Surrogate-model predictions

{"compound": "monoclinic ZrO2", "system": "O-site Ga with an adjacent O vacancy, q = +1", "method": "estimated r2SCAN", "activation energy for migration [eV]": 2.75}
{"compound": "LiTaO3", "system": "As on the O site paired with a O vacancy with charge -1, rhombohedral", "method": "surrogate HSE06", "hopping barrier for long-range diffusion [eV]": 3.51}